Formula & Space group & Theory & Bulk modulus [GPa] \\
\hline
Hf3S2 & I4/mmm & ML-r2SCAN & 94 \\